Crystal & Theory & Remark & Result \\
\hline
amorphous Si0.7Dy0.3O1.85 on InGaAs2 & ML-r2SCAN with hybrid band edges & a learned potential made the glass; this method failed a lab check; 4f levels left out & electron barrier from InGaAs₂ into Si₀.₇Dy₀.₃O₁.₈₅ 3.96 eV \\
a-Ti₀.₆Y₀.₄O₁.₈ on top of Ge & ML-r2SCAN with hybrid band edges & a learned potential made the glass; this method failed a lab check & electron barrier from Ge into Ti₀.₆Y₀.₄O₁.₈ 1.67 eV \\